ML SnSe2 in contact with Cu(100) by ML-r2SCAN+rVV10 with HSE06 band edges (remark: this method failed a lab check) => E_c − E_F at the interface 0.14 eV